Values estimated by a neural network.

ML-DFT (r2SCAN) predicts that CuGe2Sb3 (Cc, #9) has a plasma frequency of 1.2 eV.
ML-DFT (r2SCAN) gives FeCoNi2 (I4/mmm) a plasma frequency of 6.7 eV.
ML-DFT (r2SCAN) predicts that Nb2ZrSc3 (Pmc21, #26) has a plasma frequency of 2.3 eV.
ML-DFT (r2SCAN) gives Pd14TaSc (P4/mmm, #123) a plasma frequency of 3.9 eV.
ML-DFT (r2SCAN) gives Sc2HgB3 (P-3m1) a plasma frequency of 4.1 eV.
ML-DFT (r2SCAN) gives Ga2AgSr (R-3m, #166) a plasma frequency of 4.8 eV.
ML-r2SCAN+rVV10, from the Fermi surface gives UPr7N8 (Fm-3m, #225) a mean plasma frequency of 3.0 eV.
ML-DFT (r2SCAN) gives In6ZnMg5 (Immm, #71) a plasma frequency of 8.3 eV.
ML-DFT (r2SCAN) gives Co4AgS8 (F-43m, #216) a plasma frequency of 2.2 eV.
ML-DFT (r2SCAN) gives Rh4YP6 (C2/c, #15) a plasma frequency of 2.0 eV.
ML-DFT (r2SCAN) gives LaY3Ge6Pt2 (P-42m, #111) a plasma frequency of 3.5 eV.
ML-DFT (r2SCAN) predicts that Pt4Mg4Ba (I4/m, #87) has a plasma frequency of 4.0 eV.
ML-DFT (r2SCAN) predicts that Sc5Si2As2 (Cmce) has a plasma frequency of 1.9 eV.
ML-DFT (r2SCAN) gives Ga4CuZnSc2 (Amm2, #38) a plasma frequency of 3.7 eV.
ML-DFT (r2SCAN) predicts that Mo3ScN (P21/m, #11) has a plasma frequency of 3.5 eV.
ML-DFT (r2SCAN) gives Ru4Cu3GaScZr8 (P4mm, #99) a plasma frequency of 3.1 eV.
ML-DFT (r2SCAN) predicts that Ga2Ru3Ti (P-31m, #162) has a plasma frequency of 4.4 eV.
ML-r2SCAN+rVV10 gives Ti2Te3 (R-3, #148) a plasma frequency of 1.5 eV.
ML-DFT (r2SCAN) gives Hf4Sc3Si2 (C2/m, #12) a plasma frequency of 2.1 eV.
ML-DFT (r2SCAN) predicts that Ti2MnRh (P4mm, #99) has a plasma frequency of 3.0 eV.
ML-DFT (r2SCAN) gives Au4Pd4Al4Ti6La3 (P21/c, #14) a plasma frequency of 1.7 eV.
ML-DFT (r2SCAN) predicts that Ga2RuNi9 (P4/mmm, #123) has a plasma frequency of 3.7 eV.
ML-DFT (r2SCAN) predicts that Sn2Ag2Sr (C2/m, #12) has a plasma frequency of 5.1 eV.
ML-r2SCAN, from the Fermi surface predicts that Sc8SnIn7 (R-3) has a mean plasma frequency of 2.7 eV.
ML-DFT (r2SCAN) predicts that Co2Zr3Ge4 (C2/m, #12) has a plasma frequency of 2.1 eV.
ML-DFT (r2SCAN) predicts that Ni6IrZn5 (Immm) has a plasma frequency of 3.5 eV.
ML-DFT (r2SCAN) predicts that Co4Rh5Zn (P4/mmm) has a plasma frequency of 5.5 eV.
ML-DFT (r2SCAN) predicts that Ni4GaZrHf15Y3 (P4/mmm, #123) has a plasma frequency of 2.5 eV.
ML-DFT (r2SCAN) gives AlPd4Ca (P4/mmm, #123) a plasma frequency of 5.0 eV.
ML-DFT (r2SCAN) predicts that Ga3Al3TaZr (P212121, #19) has a plasma frequency of 3.7 eV.
ML-r2SCAN+rVV10 predicts that Ca6PSe4 (Cmcm, #63) has a plasma frequency of 0.7 eV.
ML-DFT (r2SCAN) gives Sn2Zn5LaSr2 (Amm2, #38) a plasma frequency of 2.8 eV.